Values estimated by a neural network (not first-principles results):

## La$_{0.5}$Bi$_{0.5}$Al$_{0.75}$In$_{0.25}$O$_{3}$–AgSbO$_{3}$ heterointerface on SrTiO$_{3}$(001)
an ML model of a dielectric-dependent hybrid+SOC results
remark: this method failed a lab check
barrier height for holes going from La$_{0.5}$Bi$_{0.5}$Al$_{0.75}$In$_{0.25}$O$_{3}$ to AgSbO$_{3}$: -0.3 eV

## SrGeO$_{3}$–Pb$_{0.5}$Ba$_{0.5}$ZrO$_{3}$ heterointerface on SrTiO$_{3}$(001)
an ML model of a dielectric-dependent hybrid+SOC results
remark: this method failed a lab check
barrier height for holes going from SrGeO$_{3}$ to Ba$_{0.5}$Pb$_{0.5}$ZrO$_{3}$: -0.7 eV

## Ba$_{0.5}$Pb$_{0.5}$Zr$_{0.5}$Sn$_{0.5}$O$_{3}$–SrTiO$_{3}$ heterointerface on SrTiO$_{3}$(001)
an ML model of a dielectric-dependent hybrid+SOC results
remark: this method failed a lab check
barrier height for holes going from Ba$_{0.5}$Pb$_{0.5}$Zr$_{0.5}$Sn$_{0.5}$O$_{3}$ to SrTiO$_{3}$: 0.2 eV

## SrZrO$_{3}$–BiAlO$_{3}$ heterointerface on SrTiO$_{3}$(001)
an ML model of a dielectric-dependent hybrid+SOC results
remark: this method failed a lab check
barrier height for holes going from SrZrO$_{3}$ to BiAlO$_{3}$: -1.0 eV

## La$_{0.5}$Bi$_{0.5}$Al$_{0.5}$Sc$_{0.5}$O$_{3}$–KNbO$_{3}$ heterointerface on PrScO$_{3}$(001)
an ML model of a dielectric-dependent hybrid+SOC results
remark: this method failed a lab check
barrier height for holes going from La$_{0.5}$Bi$_{0.5}$Al$_{0.5}$Sc$_{0.5}$O$_{3}$ to KNbO$_{3}$: 0.5 eV

## Pb$_{0.5}$Ca$_{0.5}$HfO$_{3}$–BaZrO$_{3}$ heterointerface on LaInO$_{3}$(001)
an ML model of a dielectric-dependent hybrid+SOC results
remark: this method failed a lab check
barrier height for holes going from Ca$_{0.5}$Pb$_{0.5}$HfO$_{3}$ to BaZrO$_{3}$: 1.3 eV

## β-Al$_{0.25}$In$_{0.5}$Ga$_{1.25}$O$_{3}$–β-AlGaO$_{3}$ heterointerface on β-Al$_{1.25}$Ga$_{0.75}$O$_{3}$(001)
an ML model of a dielectric-dependent hybrid+SOC results
remark: this method failed a lab check
barrier height for holes going from β-Al$_{0.25}$In$_{0.5}$Ga$_{1.25}$O$_{3}$ to β-AlGaO$_{3}$: 0.4 eV

## SrTi$_{0.25}$Hf$_{0.75}$O$_{3}$–LaScO$_{3}$ heterointerface on PbHf$_{0.5}$Sn$_{0.5}$O$_{3}$(001)
an ML model of a dielectric-dependent hybrid+SOC results
remark: this method failed a lab check
barrier height for holes going from SrHf$_{0.75}$Ti$_{0.25}$O$_{3}$ to LaScO$_{3}$: -0.2 eV

## BaGe$_{0.75}$Zr$_{0.25}$O$_{3}$–KTaO$_{3}$ heterointerface on Ba$_{0.5}$Pb$_{0.5}$Sn$_{0.5}$Ti$_{0.5}$O$_{3}$(001)
an ML model of a dielectric-dependent hybrid+SOC results
remark: this method failed a lab check
barrier height for holes going from BaZr$_{0.25}$Ge$_{0.75}$O$_{3}$ to KTaO$_{3}$: 0.1 eV

## KTaO$_{3}$–La$_{0.5}$Bi$_{0.5}$Al$_{0.25}$Sc$_{0.75}$O$_{3}$ heterointerface on Sr$_{0.5}$Ca$_{0.5}$GeO$_{3}$(001)
an ML model of a dielectric-dependent hybrid+SOC results
remark: this method failed a lab check
barrier height for holes going from KTaO$_{3}$ to La$_{0.5}$Bi$_{0.5}$Al$_{0.25}$Sc$_{0.75}$O$_{3}$: -1.3 eV

## β-Ga$_{2}$O$_{3}$–β-AlGaO$_{3}$ heterointerface on β-Al$_{1.25}$Ga$_{0.75}$O$_{3}$(010)
an ML model of a dielectric-dependent hybrid+SOC results
remark: this method failed a lab check
barrier height for holes going from β-Ga$_{2}$O$_{3}$ to β-AlGaO$_{3}$: 0.0 eV

## β-Ga$_{1.75}$In$_{0.25}$O$_{3}$–β-In$_{0.5}$Al$_{1.5}$O$_{3}$ heterointerface on β-Al$_{1.5}$Ga$_{0.5}$O$_{3}$(001)
an ML model of a dielectric-dependent hybrid+SOC results
remark: this method failed a lab check
barrier height for holes going from β-In$_{0.25}$Ga$_{1.75}$O$_{3}$ to β-Al$_{1.5}$In$_{0.5}$O$_{3}$: 0.2 eV

## BiGaO$_{3}$–BiAlO$_{3}$ heterointerface on La$_{0.5}$Bi$_{0.5}$ScO$_{3}$(001)
an ML model of a dielectric-dependent hybrid+SOC results
remark: this method failed a lab check
barrier height for holes going from BiGaO$_{3}$ to BiAlO$_{3}$: 0.3 eV

## BiScO$_{3}$–Na$_{0.5}$K$_{0.5}$TaO$_{3}$ heterointerface on PbTi$_{0.5}$Ge$_{0.5}$O$_{3}$(001)
an ML model of a dielectric-dependent hybrid+SOC results
remark: this method failed a lab check
barrier height for holes going from BiScO$_{3}$ to K$_{0.5}$Na$_{0.5}$TaO$_{3}$: 1.1 eV

## β-Al1.5In0.25Ga0.25O3/β-Al0.75Ga1.25O3 on β-Al0.25Ga1.75O3(−201)
an ML model of a dielectric-dependent hybrid+SOC results
remark: this method failed a lab check
barrier height for holes going from β-Al$_{1.5}$In$_{0.25}$Ga$_{0.25}$O$_{3}$ to β-Al$_{0.75}$Ga$_{1.25}$O$_{3}$: 0.0 eV

## SrZrO3/LaAl0.5Lu0.5O3 on LaGa0.25In0.75O3(001)
an ML model of a dielectric-dependent hybrid+SOC results
remark: this method failed a lab check
barrier height for holes going from SrZrO$_{3}$ to LaAl$_{0.5}$Lu$_{0.5}$O$_{3}$: -0.7 eV

## Ag$_{0.5}$K$_{0.5}$TaO$_{3}$–K$_{0.5}$Na$_{0.5}$Ta$_{0.25}$Nb$_{0.75}$O$_{3}$ heterointerface on SrTiO$_{3}$(001)
an ML model of a dielectric-dependent hybrid+SOC results
remark: this method failed a lab check
barrier height for holes going from K$_{0.5}$Ag$_{0.5}$TaO$_{3}$ to K$_{0.5}$Na$_{0.5}$Ta$_{0.25}$Nb$_{0.75}$O$_{3}$: 0.3 eV

## β-Al$_{0.25}$In$_{0.5}$Ga$_{1.25}$O$_{3}$–β-Al$_{1.25}$In$_{0.5}$Ga$_{0.25}$O$_{3}$ heterointerface on β-AlIn$_{0.25}$Ga$_{0.75}$O$_{3}$($\bar{2}$01)
an ML model of a dielectric-dependent hybrid+SOC results
remark: this method failed a lab check
barrier height for holes going from β-Al$_{0.25}$In$_{0.5}$Ga$_{1.25}$O$_{3}$ to β-Al$_{1.25}$In$_{0.5}$Ga$_{0.25}$O$_{3}$: 0.3 eV

## β-Ga$_{1.25}$Al$_{0.75}$O$_{3}$–β-Al$_{1.25}$In$_{0.25}$Ga$_{0.5}$O$_{3}$ heterointerface on β-Al$_{0.5}$In$_{0.5}$GaO$_{3}$($\bar{2}$01)
an ML model of a dielectric-dependent hybrid+SOC results
remark: this method failed a lab check
barrier height for holes going from β-Al$_{0.75}$Ga$_{1.25}$O$_{3}$ to β-Al$_{1.25}$In$_{0.25}$Ga$_{0.5}$O$_{3}$: 0.1 eV

## β-Al1.25In0.25Ga0.5O3/β-Al0.5Ga1.5O3 on β-In0.25Ga1.75O3(−201)
an ML model of a dielectric-dependent hybrid+SOC results
remark: this method failed a lab check
barrier height for holes going from β-Al$_{1.25}$In$_{0.25}$Ga$_{0.5}$O$_{3}$ to β-Al$_{0.5}$Ga$_{1.5}$O$_{3}$: -0.1 eV

## YGa0.25Lu0.75O3/AgNbO3 on La0.5Bi0.5AlO3(001)
an ML model of a dielectric-dependent hybrid+SOC results
remark: this method failed a lab check
barrier height for holes going from YGa$_{0.25}$Lu$_{0.75}$O$_{3}$ to AgNbO$_{3}$: -0.5 eV

## LaSc$_{0.25}$Al$_{0.75}$O$_{3}$–PbTi$_{0.75}$Hf$_{0.25}$O$_{3}$ heterointerface on SrHf$_{0.25}$Ti$_{0.75}$O$_{3}$(001)
an ML model of a dielectric-dependent hybrid+SOC results
remark: this method failed a lab check
barrier height for holes going from LaAl$_{0.75}$Sc$_{0.25}$O$_{3}$ to PbHf$_{0.25}$Ti$_{0.75}$O$_{3}$: -1.1 eV

## β-Al0.25In0.25Ga1.5O3/β-Al1.5In0.25Ga0.25O3 on β-Ga2O3(010)
an ML model of a dielectric-dependent hybrid+SOC results
remark: this method failed a lab check
barrier height for holes going from β-Al$_{0.25}$In$_{0.25}$Ga$_{1.5}$O$_{3}$ to β-Al$_{1.5}$In$_{0.25}$Ga$_{0.25}$O$_{3}$: 0.2 eV

## AgNbO$_{3}$–Ag$_{0.5}$K$_{0.5}$NbO$_{3}$ heterointerface on LaAl$_{0.75}$Sc$_{0.25}$O$_{3}$(001)
an ML model of a dielectric-dependent hybrid+SOC results
remark: this method failed a lab check
barrier height for holes going from AgNbO$_{3}$ to K$_{0.5}$Ag$_{0.5}$NbO$_{3}$: 0.4 eV